Sn(100)/ML HfSe2 contact by ML-r²SCAN+rVV10 with HSE06 band edges (remark: this method failed a lab check) => electron barrier 0.23 eV
Pb(100)/ML α-In2Se3 (tetrahedral In down) contact by ML-r²SCAN+rVV10 with HSE06 band edges (remark: this method failed a lab check) => electron barrier 0.16 eV
As(0001)/ML PtTe2 contact by ML-r²SCAN+rVV10 with HSE06 band edges (remark: this method failed a lab check) => electron barrier 0.44 eV
monolayer InSe on Tl(0001) by ML-r²SCAN+rVV10 with HSE06 band edges (remark: this method failed a lab check) => electron barrier 0.04 eV
monolayer HfSe2 on Al(111) by ML-r²SCAN+rVV10 with HSE06 band edges (remark: this method failed a lab check) => electron barrier 0.21 eV
HfSiS/ML PtTe2 contact by ML-r²SCAN+rVV10 with HSE06 band edges (remark: this method failed a lab check) => electron barrier 0.82 eV
ZrSiS/ML h-BN contact by ML-r²SCAN+rVV10 with HSE06 band edges (remark: this method failed a lab check) => electron barrier 3.70 eV
Mo(111)/ML BiOCl contact by ML-r²SCAN+rVV10 with HSE06 band edges (remark: this method failed a lab check) => electron barrier -0.55 eV
Cu3Au(111)/ML SnS2 contact by ML-r²SCAN+rVV10 with HSE06 band edges (remark: this method failed a lab check) => electron barrier 0.18 eV
Al(100)/ML phosphorene contact by ML-r²SCAN+rVV10 with HSE06 band edges (remark: this method failed a lab check) => electron barrier 0.45 eV
Au(100)/ML BiOI contact by ML-r²SCAN+rVV10 with HSE06 band edges (remark: this method failed a lab check) => electron barrier -0.31 eV
NbN(100)/ML MoSi2N4 contact by ML-r²SCAN+rVV10 with HSE06 band edges (remark: this method failed a lab check) => electron barrier -0.15 eV
In(101)/ML GeS contact by ML-r²SCAN+rVV10 with HSE06 band edges (remark: this method failed a lab check) => electron barrier 0.81 eV
Ni(100)/ML MoTe2 contact by ML-r²SCAN+rVV10 with HSE06 band edges (remark: this method failed a lab check) => electron barrier 0.71 eV
Co(10-10)/ML α-In2Se3 (tetrahedral In down) contact by ML-r²SCAN+rVV10 with HSE06 band edges (remark: this method failed a lab check) => electron barrier 0.20 eV
Rh(111)/ML phosphorene contact by ML-r²SCAN+rVV10 with HSE06 band edges (remark: this method failed a lab check) => electron barrier 0.48 eV
Sn(100)/ML SnSe contact by ML-r²SCAN+rVV10 with HSE06 band edges (remark: this method failed a lab check) => electron barrier 0.72 eV
Ni(100)/ML phosphorene contact by ML-r²SCAN+rVV10 with HSE06 band edges (remark: this method failed a lab check) => electron barrier 0.52 eV
Mo(110)/ML TiS3 contact by ML-r²SCAN+rVV10 with HSE06 band edges (remark: this method failed a lab check) => electron barrier -0.07 eV
Y(10-10)/ML GaTe contact by ML-r²SCAN+rVV10 with HSE06 band edges (remark: this method failed a lab check) => electron barrier 1.23 eV
monolayer PdS2 on Tl(10-10) by ML-r²SCAN+rVV10 with HSE06 band edges (remark: this method failed a lab check) => electron barrier 0.43 eV
Pd(111)/ML MoSi2N4 contact by ML-r²SCAN+rVV10 with HSE06 band edges (remark: this method failed a lab check) => electron barrier 0.70 eV
monolayer GaS on Ti(0001) by ML-r²SCAN+rVV10 with HSE06 band edges (remark: this method failed a lab check) => electron barrier 1.72 eV
Ir(100)/ML MoSSe (Se side down) contact by ML-r²SCAN+rVV10 with HSE06 band edges (remark: this method failed a lab check) => electron barrier 1.01 eV
PdBi2/ML Sb2Te3 contact by ML-r²SCAN+rVV10 with HSE06 band edges (remark: this method failed a lab check) => electron barrier -0.26 eV
Tl(0001)/ML MoSe2 contact by ML-r²SCAN+rVV10 with HSE06 band edges (remark: this method failed a lab check) => electron barrier 0.36 eV
monolayer PbI2 on VS2 by ML-r²SCAN+rVV10 with HSE06 band edges (remark: this method failed a lab check) => electron barrier 1.37 eV
Cd(10-10)/ML SnSe contact by ML-r²SCAN+rVV10 with HSE06 band edges (remark: this method failed a lab check) => electron barrier 0.65 eV
Ca2N/ML MoSSe (S side down) contact by ML-r²SCAN+rVV10 with HSE06 band edges (remark: this method failed a lab check) => electron barrier 0.42 eV
monolayer PtSe2 on Sn(101) by ML-r²SCAN+rVV10 with HSE06 band edges (remark: this method failed a lab check) => electron barrier 0.73 eV
RuO2(110)/ML SnSe contact by ML-r²SCAN+rVV10 with HSE06 band edges (remark: this method failed a lab check) => electron barrier 0.99 eV
IrO2(110)/ML ZrS3 contact by ML-r²SCAN+rVV10 with HSE06 band edges (remark: this method failed a lab check) => electron barrier 0.75 eV